These calculated values have been blurred a little, so none is exact

Formula	Case	Method	Remark	Result
polar orthorhombic HfO2	oxygen vacancy paired with interstitial hydrogen	approximate HSE06	the atom fills the vacancy	binding energy of the +1 complex 2.76 eV
β-Ga2O3	single Ga vacancy and the Be_Ga substitutional defect on neighbouring sites	approximate HSE06	Be_Ga–v_Ga(0) can rearrange into a lower defect; Be_Ga–v_Ga can rearrange into a lower defect; v_Ga(+1) can rearrange into a lower defect; the host may rearrange around v_Ga(+1); v_Ga can rearrange into a lower defect	binding energy of the pair in charge state 0 0.48 eV